Compound & Symmetry & Method & Electron band mass [m₀] \\
\hline
triclinic nickel pyroarsenate (Ni2As2O7) & #2 & ML-r2SCAN meta-GGA & 0.41 \\
triclinic Th2Mg8MnS2O18 & #2 & ML-r2SCAN+U & 2.65 \\
orthorhombic HfSnSe4 & #36 & ML-r2SCAN+rVV10 & 0.51 \\
monoclinic ZnAlTaO5 & #12 & ML-r2SCAN meta-GGA & 1.09 \\
Y7Sc7CrCoBr24 & Cmc21 & ML-r2SCAN+rVV10 & 11.3 \\
B16BiAs8P7 & I-4 & ML-r2SCAN meta-GGA & 0.38 \\
orthorhombic Rb3LaAs2 & #72 & ML-r2SCAN+rVV10 & 0.263 \\
Be3Sb2 & R-3c & ML-r2SCAN+rVV10 & 0.33 \\